LiMg₇(IO₄)(SO₄)₇ in P1, no. 1 by ML-r2SCAN meta-GGA => shear elastic modulus 33.0 GPa